Estimates, from a fitted model

For each compound: ML-estimated lattice thermal conductivity [W/(m K)]; ML-estimated Vickers hardness H_V [GPa]; ML-estimated thermal conductivity [W/(m K)]
OsSb$_2$Se: 3.3 3.68 4.25
PrNiSb: 3.3 3.74 7.3
SrSb$_3$: 0.80 1.79 3.09
ScPb: 5.6 1.61 24.6
Sr0.0092Ba0.9108Fe4Sb12.04: 2.0 4.47 1.99
CuIn$_{0.14}$Al$_{0.86}$Te$_2$: 4.4 2.40 3.29
Tb$_2$TeO$_6$: 4.1 6.5 3.21
Ce$_3$As$_6$S$_2$: 3.0 3.74 1.76
HoSbSe: 3.4 2.59 10.9
Rb3Co20Se13 (Fm-3): 2.4 3.72 1.19
GeBiTe$_3$ (R$\bar{3}$): 0.75 0.96 0.74
AlGeTe3 (R-3): 1.5 1.75 1.07
ZrTi$_{0.96}$Ni$_{0.04}$Sb: 6.3 5.9 10.1
MnGa2 (P21/c): 4.9 5.0 11.8
CsCa$_4$As$_3$: 1.5 2.33 1.81
La$_{0.89}$Fe$_4$N$_{0.8}$Sb$_{11.22}$: 1.5 4.69 1.78